Machine-learning estimates, not calculations

* fcc platinum(100) with an orthorhombic scandium digermanide (001) overlayer: surrogate r²SCAN+rVV10 work of separation W_sep 4.41 J/m^2
* tetragonal yttrium phosphate (110) with a cubic lanthanum monosulfide (100) overlayer: surrogate r²SCAN+rVV10 (remark: this method failed a lab check: work of separation) work of separation W_sep 0.82 J/m^2
* sulvanite-type copper vanadium selenide (100) with a tetragonal Ba2HfS4(001) overlayer: surrogate r²SCAN+rVV10 work of separation W_sep 0.77 J/m^2
* tetragonal neodymium oxytelluride (103) with a hexagonal Ti2AlC(0001) overlayer: surrogate r²SCAN+rVV10 (remark: this method failed a lab check: work of separation) work of separation W_sep 2.14 J/m^2
* orthorhombic barium germanate (001) with a fcc palladium(111) overlayer: surrogate r²SCAN+rVV10 (remark: this method failed a lab check: work of separation) work of separation W_sep 0.95 J/m^2
* trigonal tantalum hemicarbide (0001) with a tetragonal Zr3Si(110) overlayer: surrogate r²SCAN+rVV10 work of separation W_sep 4.47 J/m^2
* silver(111) on top of V-terminated vanadium diboride (0001) (aluminium diboride type): surrogate r²SCAN+rVV10 (remark: this method has passed no lab check, and failed one on pairs that react) work of separation W_sep 3.26 J/m^2
* cubic barium fluoride (110) with a tetragonal tantalum phosphide (101) overlayer: surrogate r²SCAN+rVV10 (remark: this method failed a lab check: work of separation) work of separation W_sep 0.62 J/m^2
* CsCl-type PrCd(110) with a tetragonal niobium arsenide (103) overlayer: surrogate r²SCAN+rVV10 work of separation W_sep 2.03 J/m^2
* fcc rhodium(110) with a cubic iron(110) overlayer: surrogate r²SCAN+rVV10 work of separation W_sep 4.62 J/m^2
* cubic silicon(110) with a CsCl-type HoHg(100) overlayer: surrogate r²SCAN+rVV10 (remark: this method failed a lab check: work of separation) work of separation W_sep 3.21 J/m^2
* hexagonal LaCu2(0001) with a hexagonal Nb4AlC3(0001) overlayer: surrogate r²SCAN+rVV10 work of separation W_sep 3.72 J/m^2